{"formula": "Bi3Ga3Se8", "sg": "R-3m", "xc": "ML-r2SCAN+rVV10", "bulk elastic modulus [GPa]": 38.7}